# A fitted model's guesses for known or invented materials

Task: estimate the ML-DD-RSH-CAM result for an As vacancy in Ca3Si2As4 [C2/c] (remark: further charges may be stable).
Answer: ε(+/0) − E_v 1.48 eV

Task: estimate the ML-r2SCAN+rVV10 result for AlCdPtI2Cl4 [P2_1/c].
Answer: estimated bandgap 1.13 eV

Q: What does ML-r²SCAN give for Hf6Zr9Ni4Rh2 [P2_1/c]?
A: The K_0 is 122 GPa.

Task: estimate the ML-r²SCAN result for an isolated Mg impurity in platinum [P6_3/mmc].
Answer: solution energy referenced to the solute's elemental chemical potential -2.48 eV

Task: estimate the ML-vdW-DF3-opt2 result for LiThMnTe4 [P-42c].
Answer: heat of formation -0.70 eV atom⁻¹

Task: estimate the ML-r²SCAN result for AuTaO4 [I4_1md].
Answer: static dielectric constant ε_0 27.3

Q: What does ML-r2SCAN+rVV10 with HSE06 band edges give for beryllium oxide (0001)A (P6_3mc) with a gallium(001) (Cmce) overlayer (remark: this method failed a lab check)?
A: The n-type SBH is 4.72 eV.

Task: estimate the ML-r2SCAN+rVV10 result for double-layer Ni3Se2 (remark: this method failed a lab check).
Answer: reversible work of separation per unit interface area 0.477 J/m²